Approximate values from a learned model

Crystal, Space group, Method, Permittivity at 633 nm (ε1)
CuGaCo, Amm2, ML-r2SCAN meta-GGA, -3.1
hexagonal ScNi3Ge2, "P6/mmm, no. 191", ML-r2SCAN meta-GGA, 0.4
orthorhombic CeRu2Al10, "Cmcm, no. 63", ML-r2SCAN meta-GGA, 7.6
hexagonal Ru2Fe3In, "P63/mmc, no. 194", ML-r2SCAN meta-GGA, -3.0
rhombohedral Y3Sc3AgIr8Au, "R3m, no. 160", ML-r2SCAN meta-GGA, -6.5
rhombohedral Zn8Cr3Ir8Pt, "R3m, no. 160", ML-r2SCAN meta-GGA, 1.5
La8Gd4Ti9Ru3, Iba2, ML-r2SCAN meta-GGA, -2.6
Ca2Rh3AuAs4, P-4m2, ML-r2SCAN meta-GGA, -5.7